| compound | space group | theory | phonon free energy F$_{ph}$(100 K) [meV/atom] |
|---|---|---|---|
| ordered Hf$_{0.5}$Zr$_{0.5}$O$_2$ | P2$_1$/c | ML-r2SCAN | 63.7 |